Surrogate-model predictions

1. theta-Al₂O₃, F_O–Coᵢ complex: ML-estimated HSE (remark: shallow levels aren't counted) (+2/+1) CTL above the VBM 4.69 eV